The numbers that follow are not calculations or measurements: all are machine-learned estimates of what the specified method would give. Some random noise has been added.

The table lists the surrogate HSE06 binding energy (positive if they attract) (between neutral defects) for the (Pt_i + Ru_B) complex in hexagonal boron nitride as 2.28 eV.
The surrogate HSE06 functional places the pairing energy (positive means attraction) for neutral pair from neutral constituents for interstitial Hf next to interstitial Ta in zinc-blende InP (F-43m) at 0.92 eV.
For reference, the surrogate HSE06 pairing energy (isolated neutral defects minus neutral pair, positive if bound) for an extra vanadium atom on the monolayer directly beside one nitrogen atom in place of a host S atom in monolayer molybdenum disulfide is 2.31 eV.
The surrogate HSE06 functional places the pair binding energy for neutral pair from neutral constituents (isolated defects minus complex) for the As-Te pair (As_P–Te_P) in ZB InP at 1.0 eV.
